Values estimated by a neural network for materials that may not exist (not simulated directly):

| compound | space group | system | functional | remark | result |
|---|---|---|---|---|---|
| rhombohedral Ag₆V₃Nb₃Te₈S₄ | R3̄m | - | ML-r2SCAN+rVV10 | - | ħω_p 0.93 eV |
| InP (110) (F4̄3m)/InGaP₂ (100) (P4̄m2) [zincblende (110)] junction | - | - | ML-r2SCAN+rVV10 with HSE06 band edges | - | VBO (InP − InGaP₂) -0.12 eV |
| V₂MoO₈ (010) (Cmm2)/InP (111)A (F4̄3m) junction, coincidence cell 2 | - | - | ML-r2SCAN+rVV10 with HSE06 band edges | - | VBO (V₂MoO₈ − InP) -1.30 eV |
| Li9Zr6NiTe36Pd2Pt14 | P2/m | - | ML-r2SCAN+D4 | - | K_0 45.3 GPa |
| orthorhombic Tl₃NaS₂ | Pmc2₁ | - | ML-HSE06 | - | predicted E_gap 1.23 eV |
| LaPd2Bi2 | P21/m | - | ML-HSE06 | - | predicted E_gap 0.00 eV |
| P-43n Ag3PO4(110) on I222 Ag2BaSnSe4(001) | - | - | ML-r2SCAN+rVV10 | this method failed a lab check | ideal work of separation 0.86 J m⁻² |
| bilayer TaSe2Cl2 | - | - | ML-r2SCAN+rVV10 | this method failed a lab check | W_sep 0.234 J m⁻² |
| triclinic Cu₅Pd₄Nb | P1̄ | - | ML-r2SCAN | - | room-temperature resistivity 18.8 μΩ-cm |
| tetragonal V₄CoFe₂Mo | P4/mmm | (104)-oriented surface | ML-r2SCAN | - | surface energy σ 2.61 J m⁻² |
| Pd6Te | Pn-3m | - | ML-r2SCAN | - | ħω_p 3.46 eV |
| Si8Zn | I4/mmm | - | ML-r2SCAN | - | K_0 92 GPa |
| two-layer NiTe | - | - | ML-r2SCAN+rVV10 | this method failed a lab check | W_sep 0.607 J m⁻² |
| P-3m1 HfS2(0001) on Pnma GdGaO3(100) | - | - | ML-r2SCAN+rVV10 with HSE06 band edges | 4f levels left out | VBO (HfS₂ − GdGaO₃) 0.97 eV |
| rhombohedral Pd₉Y₂Ca | R3̄m | (0001)-oriented surface | an ML model of the study of adsorption in HSE06 (starting from r2SCAN+rVV10's structures) | - | energy of sulfur adsorption with the Heyd–Scuseria–Ernzerhof (HSE06) functional -2.09 eV |
| Tl (0001)–Pd₂Si (112̄1) (Fe2P structure) interface | - | - | ML-r2SCAN+rVV10 | this method failed a lab check | ideal work of separation 1.58 J m⁻² |
| monoclinic FeZrLi₃F₁₀ | C2 | - | ML-r2SCAN | - | m_h* 23.8 m_e |
| monolayer InSe on RuAl(110) | - | - | ML-r2SCAN+rVV10 with HSE06 band edges | this method failed a lab check | Schottky barrier height for electrons 0.84 eV |
| tetragonal RhRuCr₅V₇Ta | P4/mmm | - | ML-r2SCAN | - | ħω_p 4.09 eV |
| Pt (111) (Fm3̄m)/TaB (001) (Cmcm) junction, coincidence cell 4 | - | - | ML-r2SCAN+rVV10 | this method failed a lab check | ideal work of separation 5.24 J m⁻² |
| tetragonal ordered GaAs₀.₂₅P₀.₇₅ | I4̄2m | temperature: 300 | ML-r2SCAN+rVV10 | - | κ_L (avg., isotopically pure, 300 K, r2SCAN-BTE) 54 W/(m·K) |
| trigonal PtFeZn₂Hf₇ | P3 | - | ML-r2SCAN | - | K_0 127 GPa |
| rhombohedral HfMnBi₂O₆ | R3 | - | ML-r2SCAN+U | - | predicted E_gap 2.73 eV |
| amorphous Na70Y30 oxynitride with 9% N | - | - | ML-r2SCAN+rVV10 | a learned potential made the glass | material density 3.61 g/cm^3 |
| triclinic AuIr₇CuV₃Sr₄O₅ | P1̄ | - | ML-HSE06 | - | predicted E_gap 0.00 eV |
| triclinic Ti₃CrLa₃O₁₂ | P1 | (201̄)-oriented surface, from the bulk band edges | ML-r2SCAN+U | - | ionization potential 5.51 eV |
| monoclinic Fr₂La₂Se₃O₉F₂ | Cm | francium vacancy migration, ion charge: 1, path: the easiest | ML-r2SCAN on a learned potential's paths | - | E_m 0.60 eV |
| Cr2Ge3O9 | C2/c | (100) surface | ML-r2SCAN | - | ionization potential 6.61 eV |
| hexagonal Pt₂TmB | P6₂22 | - | ML-r2SCAN | - | K_0 181 GPa |
| Ag4Au8Ga | Pmm2 | neutral Au vacancy, Au-rich | ML-r2SCAN | - | energy of formation 0.37 eV |
| RuTeS | P213 | neutral Te vacancy, Te-rich | ML-r2SCAN+rVV10 | - | energy of formation 4.14 eV |
| rhombohedral FeSb₃P₆O₂₄ | R3 | - | ML-r2SCAN+U | without LO-TO splitting | maximum zone-center phonon frequency (no LO-TO splitting) 1286 cm^-1 |